Surrogate-model predictions

When Zn occupying one Hf site next to F at a site normally held by O in HfZrO4 (Pc) (an ordered alloy) is calculated with ML-HSE06, the complex binding energy for total charge -3 is 0.94 eV.
We ran estimated HSE06 on Sc at a Zn site next to Ta in place of one Zn atom in zinc-blende ZnSe and found that its binding energy, neutral complex from neutral partners is 0.58 eV.
We ran ML-predicted HSE06 on a complex of C on the Al sublattice and Co at an interstitial site at nearest-neighbour separation in sapphire (Al2O3) and found that its binding energy of the pair in charge state +3 is 0.56 eV.
When B on In's site next to Hf on In's site in bixbyite In2O3 is calculated with ML-predicted HSE06, the energy released by the reaction B_In(+1) + Hf_In(+1) → B_In–Hf_In(+2) is -0.04 eV.
When the In_Ga-Si_Ga complex in GaSb-I is calculated with ML-HSE06, the binding energy for E_F pinned at the valence band's top is 0.02 eV.
We ran estimated HSE06 on the nearest-neighbour pair of a single O interstitial and F substituting for Te in zinc-blende CdTe and found that its binding energy of the neutral pair is 0.6 eV.
When a single Au atom replacing Si paired with one H atom in an interstitial position at nearest-neighbour distance in 4H-SiC is calculated with ML-HSE06, the binding energy (positive if they attract) (Au_Si(-1) + H_i(-1) → Au_Si–H_i(-2)) is 1.74 eV.
When the Na_i defect paired with S substituting for O at nearest-neighbour distance in wurtzite ZnO is calculated with ML-HSE06, the binding energy for S_O(0) + Na_i(+1) → S_O–Na_i(+1) is 0.11 eV.
We ran surrogate HSE06 on the Ca_Hf-Fe_i pair in monoclinic HfO2 and found that its reaction energy gain for Ca_Hf(-2) + Fe_i(+3) → Ca_Hf–Fe_i(+1) is 2.1 eV.
When the C_O-O_i complex in m-ZrO2 is calculated with ML-estimated HSE06, the energy lowering upon pairing, C_O(+4) + O_i(0) → C_O–O_i(+4) is 4.41 eV.
When a nearest-neighbor pair of a F interstitial and O at a Ge site in germanium is calculated with estimated HSE06, the binding energy (positive if they attract) (O_Ge(+2) + F_i(-1) → O_Ge–F_i(+1)) is 1.82 eV.
We ran ML-HSE06 on the nearest-neighbour configuration of an interstitial F atom and substitutional Sr on the Mo site in 2H-MoS2 (P63/mmc) and found that its equilibrium binding energy at the conduction band's bottom is -0.16 eV.